Surrogate-model predictions for possibly hypothetical materials

With ML-r2SCAN+rVV10, we obtain for single-layer WSe₂ on an IrO₂(110) electrode an ideal work of separation (unrelaxed) of 0.52 J/m^2.

With ML-r2SCAN+rVV10, we obtain for single-layer h-BN on an AuIn₂(111) electrode an ideal work of separation (unrelaxed) of 0.28 J/m^2.

With ML-r2SCAN+rVV10, we obtain for single-layer PbI₂ on a Cu(100) electrode an ideal work of separation (unrelaxed) of 0.48 J/m^2.

Calculations on single-layer PbI₂ on a Mo(111) electrode with ML-r2SCAN+rVV10 yield an ideal work of separation (unrelaxed) of 0.74 J/m^2.